Values estimated by a neural network for possibly hypothetical materials (not simulated directly).

We ran ML-PBEsol+U on CaI₂RhO₆ in #14 and found that its static relative permittivity is 12.0. When Ag₃VTe₃S in #160 is calculated with ML-r2SCAN and r2SCAN+rVV10, the static relative permittivity is 8.5. When CoSnF₇ in #14 is calculated with ML-r2SCAN+U and HSE06, the static relative permittivity is 7.3. We ran ML-r2SCAN+rVV10 and PBEsol on Cs2Gd6N2Po7 in C2/m and found that its static relative permittivity is 17.1. We ran ML-r2SCAN and HSE06 on Sr₃CdCu₂O₆ in #8 and found that its static relative permittivity is 12.6. We ran ML-DFT (r2SCAN) on Ca8ScAl3Sb4O24 in R3 and found that its static relative permittivity is 18.5. We ran ML-r2SCANh on Sr₃In₂P₄ in #15 and found that its static relative permittivity is 17.1. We ran ML-r2SCAN and r2SCAN+rVV10 on CsErHgSe3 in Cmcm and found that its static relative permittivity is 13.0.